{"formula": "BaSrCaAu2", "sg": "Fm-3m", "xc": "ML-DFT-r2SCAN", "plasma frequency [eV]": 3.29}